Calculated results with some random noise added

{"formula": "α-quartz germanium(IV) oxide", "sg": "P3121", "case": "Cl hopping between interstitial positions, 1- charge state", "xc": "approximate r2SCAN", "migration energy along [0 0 1] [eV]": 0.25}
{"formula": "rutile titanium(IV) oxide", "sg": "P42/mnm", "case": "vacancy-mediated Si diffusion on the Ti sublattice, 4- charge state", "xc": "approximate r2SCAN", "3D migration energy barrier Em [eV]": 1.75}